According to ML-r2SCAN+rVV10, Fr4CsBr5 in Immm has a mean electron effective mass of 0.35 m_e. At the ML-r2SCAN level, CaAuTi4 in Cmcm shows a plasma frequency of 2.01 eV. At the ML-r2SCAN+rVV10 level, Pb(111) on B2O3(01−11) (trigonal boria structure) (remark: this method failed a lab check) shows a work of separation of 0.22 J/m². At the ML-HSE06 + SOC level, MgxZn1−xO (x = 0.125)/InxAl1−xN (x = 0.375) on ZnO(0001) (remark: this method failed a lab check) shows a hole barrier from the first layer into the second of -0.04 eV. At the ML-r2SCAN with HSE06 band edges level, a Sn atom occupying an Al lattice site in Al2Ge2O7 in C2/c (remark: further charges may be stable) shows a transition level above valence band (+1/0) of 4.50 eV. At the ML-r2SCAN+rVV10 level, monolayer MoTe2 on VS2 shows a unrelaxed work of separation of 0.35 J/m². At the ML-r2SCAN level, Zr3Ru on amorphous HfO2 with 7 O/nm² between them (remark: a learned potential made the glass; this method failed a lab check) shows an effective work function of 3.49 eV. According to ML-r2SCAN+U, RbMo3AlO8 in Cm has a hole mass of 6.2 m_e. At the ML-r2SCAN+rVV10 with HSE06 band edges level, an Al atom occupying a Mg lattice site in Mg2Cd2TeSe3 in C2 (in the growth that favours it most) (remark: further charges may be stable) shows a formation energy with Fermi level in mid gap of -0.34 eV. At the ML-r2SCAN level, YScWN4 in Pnma shows a predicted band gap of 2.26 eV. At the ML-r2SCAN+rVV10 level, cubic ScN (100)/4H SiC (11-20) (remark: this method failed a lab check) shows a work of separation of 1.96 J/m². At the ML-HSE06 level, O vacancy in Ba3CrO5 in I4/mcm (remark: further charges may be stable) shows a transition level above valence band (+1/0) of 2.36 eV.